Machine-learning estimates, not calculations

Compound  Symmetry  System  Theory  Remark  Result
zincblende InP  #216  H<sub>i</sub>–Mo<sub>In</sub> center  ML-HSE06  -  binding energy of the complex (positive = bound) for neutral pair from neutral constituents 1.14 eV
SiC  F-43m  vanadium migration by the interstitial mechanism, 3C, charge +2  estimated r²SCAN  -  migration barrier 3.08 eV
zinc-blende GaSb  F-43m  K on Ga's site next to Zn on Ga's site  ML-estimated HSE06  shallow levels aren't counted  E(−3/−2) - E<sub>VBM</sub> 0.59 eV
α-Al<sub>2</sub>O<sub>3</sub>  #167  N<sub>O</sub>–Li<sub>Al</sub> center  ML-estimated HSE06  -  binding energy of the complex (positive = bound) for Fermi level in the middle of the gap -1.01 eV
quartz (SiO<sub>2</sub>)  #154  H<sub>i</sub>–Al<sub>Si</sub> center  ML-predicted HSE06  -  binding energy of the complex (positive = bound) for neutral pair from neutral constituents 5.93 eV
2H-AlN  -  Te<sub>N</sub>–O<sub>N</sub> center  ML-HSE06  -  binding energy of the complex (positive = bound) for Fermi level at the valence band maximum -0.89 eV
monoclinic ZrO2  P21/c  W on Zr's site next to interstitial Fe  estimated HSE06  shallow levels aren't counted  E(+1/+2) - E<sub>VBM</sub> 3.27 eV
zircon-type HfSiO<sub>4</sub>  -  Si<sub>i</sub>–Mn<sub>Si</sub> center  surrogate HSE06  shallow levels aren't counted  E(−2/−1) - E<sub>VBM</sub> 5.79 eV